Estimates for ideal, clean interfaces

formula & functional & remark & work of separation [J/m2] \\
\hline
I-42d CuInSe2(110) on Fm-3m Rb2TeCl6(110) & ML-predicted r2SCAN+rVV10 & - & 0.4 \\
CrB4(001) on a TaN(10-10) (P-62m) substrate & ML-predicted r2SCAN+rVV10 & - & 4.2 \\
Bi(01-12) on a ThP(100) substrate & ML-predicted r2SCAN+rVV10 & - & 1 \\
Pm-3m ScPd3(111) on Pm-3m PaIr3(111) & ML-predicted r2SCAN+rVV10 & - & 4.5 \\
Pm-3m Po(100) on R-3 CrBr3(0001) & ML-predicted r2SCAN+rVV10 & this method failed a lab check: work of separation & 0.4 \\
Ba2CaWO6(001) on a CuRhO2(01-12) substrate & ML-predicted r2SCAN+rVV10 & - & 1.9 \\
Pt(110) on an YB2(11-20) substrate & ML-predicted r2SCAN+rVV10 & - & 5.3 \\
HoMg(100) on a Be(0001) substrate & ML-predicted r2SCAN+rVV10 & - & 2.7 \\
Mg2V2O7(001) on a Li3Sb(100) substrate & ML-predicted r2SCAN+rVV10 & - & 1 \\
LaPd3(111) on a Mo3Ge(111) substrate & ML-predicted r2SCAN+rVV10 & - & 2.9 \\
P63/mmc Tc(0001) on I4/mmm WSi2(101) & ML-predicted r2SCAN+rVV10 & - & 4.3 \\
C2/m Ni3Sn4(20-1) on P63/mmc Co(0001) & ML-predicted r2SCAN+rVV10 & - & 3 \\
Bi(01-15) on a Pd3Te2(110) substrate & ML-predicted r2SCAN+rVV10 & - & 1.4 \\
Sn(100) on a Bi2O3(−101) substrate & ML-predicted r2SCAN+rVV10 & this method failed a lab check: a work of adhesion's change between two substrates & 0.6 \\
Ta2Se(001) on a VB(111) substrate & ML-predicted r2SCAN+rVV10 & - & 1 \\
PtCoO2(11-20) on a NiTe2(0001) substrate & ML-predicted r2SCAN+rVV10 & - & 1.3 \\
Fm-3m InTe(111) on Pm-3n Nb3Sn(100) & ML-predicted r2SCAN+rVV10 & - & 2.4 \\
FeCo(110) on a CuAl2(211) substrate & ML-predicted r2SCAN+rVV10 & - & 4.1 \\
Fe3Si(111) on a ZrSiO4(100) substrate & ML-predicted r2SCAN+rVV10 & this method failed a lab check: work of separation & 1.5 \\
W(110) on a V-terminated V3Si(111) substrate & ML-predicted r2SCAN+rVV10 & this method has passed no lab check, and failed one on pairs that react & 5.1 \\
CrB4(100) on a Pd20Te7(11-20) substrate & ML-predicted r2SCAN+rVV10 & - & 3.5 \\
Al(110) on a ScS(100) substrate & ML-predicted r2SCAN+rVV10 & - & 0.9 \\
Hf3Ge2(110) on a HfSi(001) substrate & ML-predicted r2SCAN+rVV10 & - & 3.2 \\
Rh(100) on a TaNi3(010) substrate & ML-predicted r2SCAN+rVV10 & - & 5.2 \\